Surrogate-model predictions

With surrogate hybrid DFT (HSE06), we obtain for K on Ti's site next to Mg on Ti's site in tetragonal SrTiO3 in I4/mcm a binding energy (positive if they attract) (Fermi level at the host's own trapped hole's level) of 0.85 eV.
Calculations on the V_{Si}–Fe_{i} center in diamond cubic Si in Fd-3m, #227 with ML-estimated hybrid DFT (HSE06) (remark: shallow levels aren't counted) yield a transition level above valence band (+1/0) of 0.12 eV.
With estimated hybrid DFT (HSE06), we obtain for Ca on Ga's site next to interstitial N in wurtzite GaN in P63mc (remark: shallow levels aren't counted) a transition level above valence band (+2/+1) of 0.87 eV.
With surrogate hybrid DFT (HSE06), we obtain for the H_{C}–H_{i} center in diamond (C) (remark: shallow levels aren't counted) a transition level above valence band (-1/-2) of 2.74 eV.
Calculations on the Mn_{Sn}–Li_{i} center in rutile SnO2 in P4_2/mnm, #136 with ML-hybrid DFT (HSE06) yield a binding energy (positive if they attract) (Mn_Sn(0) + Li_i(+1) → Mn_Sn–Li_i(+1)) of 0.15 eV.
Calculations on the Hf_{In}–C_{i} center in bixbyite In2O3 with surrogate hybrid DFT (HSE06) yield a binding energy (positive if they attract) (between neutral defects) of 0.31 eV.
Calculations on vacancy-mediated nitrogen diffusion on the oxygen sublattice in garnet Al5Y3O12 (q=+3) with ML-estimated hybrid DFT (HSE06) yield a migration barrier of 1.46 eV.
Calculations on the F_{O}–N_{O} center in Cu2O in Pn-3m, #224 with ML-hybrid DFT (HSE06) yield a binding energy (positive if they attract) (F_O(+1) + N_O(0) → F_O–N_O(+1)) of 0.07 eV.
Calculations on the Si_{O}–Mn_{i} center in beta-Ga2O3 with surrogate hybrid DFT (HSE06) yield a binding energy (positive if they attract) (Si_O(+2) + Mn_i(+2) → Si_O–Mn_i(+4)) of -0.54 eV.
Calculations on Si on O's site next to Y on Al's site in α-Al2O3 in R-3c with estimated hybrid DFT (HSE06) yield a binding energy (positive if they attract) (Si_O(+4) + Y_Al(0) → Si_O–Y_Al(+4)) of 1.22 eV.
With ML-estimated hybrid DFT (HSE06), we obtain for the As_{N}–In_{Al} center in 2H-AlN a binding energy (positive if they attract) (As_N(+3) + In_Al(0) → As_N–In_Al(+3)) of 0.39 eV.
With ML-hybrid DFT (HSE06), we obtain for the Mg_{Ti}–Ni_{i} center in anatase TiO2 in I4_1/amd, #141 a binding energy (positive if they attract) (between neutral defects) of 4.22 eV.